Estimates, from a fitted model

For each compound: ML-estimated thermal conductivity κ [W/(m K)]; ML-estimated volume per atom [Å^3]; ML-estimated formation enthalpy [eV per atom]; ML-estimated melting point [kelvins]
Ti2MgSrO6 = 3.95 10.97 -3.4 2008
CuBiSeBr2 = 0.69 26.0 -0.53 749
Na6Ca2V4Se3O24 = 1.74 13.74 -2.1 1003
AlSe = 14.3 24.3 -1.0 1375
SmFe0.95Li0.05O3 = 4.67 11.59 -2.8 1963
RbTe3Pd2 = 2.03 30.3 -0.58 981
CdTm2Ge2 = 15.2 21.5 -0.73 1697
Zn0.85Be0.15Se = 4.66 21.8 -0.9 1625